Values estimated by a neural network for known or invented materials.

With ML-r2SCAN+rVV10, we obtain for a neutral Te vacancy in Pb2Bi2Te5 (P-3m1) a change in total cell magnetization due to one vacancy of 0.001 Bohr magnetons.
Calculations on La<sub>3</sub>Pd<sub>3</sub>Ga<sub>8</sub> (Immm, no. 71) with ML-r2SCAN yield a ⟨ω<sub>ph</sub>⟩ of 128 1/cm.
Calculations on Hf<sub>5</sub>Al<sub>6</sub>B<sub>4</sub>S<sub>25</sub> (P1, no. 1) with ML-r2SCAN+rVV10 yield a bulk modulus of 37 GPa.
Calculations on Pr<sub>2</sub>TiO<sub>5</sub> (Pnma, no. 62) (at 300 kelvin) with ML-r2SCAN yield an isochoric heat capacity per unit volume of 2.19 MJ/(m³ K).
With ML-r2SCAN, we obtain for VCr<sub>4</sub>Si<sub>2</sub>B<sub>7</sub> (P6/mmm, no. 191) a spin polarization ratio at the Fermi level of 3 %.
With ML-r2SCAN+rVV10, we obtain for Cd3CaLa2Te6 (C2/m) an elastic tensor component C<sub>12</sub> of 27 GPa.
Calculations on SrSnTeS (Pmm2) with ML-r2SCAN+rVV10 yield a bulk modulus of 40 GPa.
With ML-r2SCAN, we obtain for Hf2ZrV9 (R-3m) an average volume per atom of 16.0 Å3/atom.